Machine-learning estimates, not calculations

formula	theory	remark	work of separation [J/m²]
cubic YPt3(110)/TiSi2(001) (Cmcm) junction	ML-predicted r2SCAN+rVV10	-	4.3
orthorhombic ZrTe5(021)/cubic CdTe(110) junction	ML-predicted r2SCAN+rVV10	this method failed a lab check: work of separation	0.2
CrB-type TaB(010)/hexagonal GaN(10-10) junction	ML-predicted r2SCAN+rVV10	this method failed a lab check: work of separation	3.6
trigonal Ag2F(10-10)/cubic AlP(110) junction	ML-predicted r2SCAN+rVV10	this method failed a lab check: work of separation	2.4
fcc Cu(111)/orthorhombic Cu2SnTe3(010) junction	ML-predicted r2SCAN+rVV10	-	1.3
6H SiC(10-10)/tetragonal MgF2(110) junction	ML-predicted r2SCAN+rVV10	-	0.9
rhombohedral PdCoO2(0001)/cubic V3Ge(110) junction	ML-predicted r2SCAN+rVV10	-	5.6
tetragonal HgI2(001)/tetragonal CdZnTe2(100) [zincblende (110)] junction	ML-predicted r2SCAN+rVV10	-	0.2
P63/m LaBr3(10-10) on P63/mmc MoTe2(0001)	ML-predicted r2SCAN+rVV10	-	0.2
hexagonal AlB2(10-12)/cubic NiAl(110) junction	ML-predicted r2SCAN+rVV10	-	2.7
antifluorite Ir2P(110)/cubic MgPd(100) junction	ML-predicted r2SCAN+rVV10	-	3.2
Ga(010) in contact with LaScO3(100)	ML-predicted r2SCAN+rVV10	this method failed a lab check: a work of adhesion's change between two substrates	1.2
tetragonal Hf2Ge(101)/hexagonal WSe2(0001) junction	ML-predicted r2SCAN+rVV10	this method failed a lab check: work of separation	0.7
tetragonal Cu2ZnSiTe4(001)/rhombohedral KSmS2(10-14) junction	ML-predicted r2SCAN+rVV10	-	0.6
cubic LaNi2(100)/CsCl-type TbMg(100) junction	ML-predicted r2SCAN+rVV10	-	2.7
tetragonal TiSb2(101)/TiO2(110) (P4_2/mnm) junction	ML-predicted r2SCAN+rVV10	this method failed a lab check: work of separation	0.9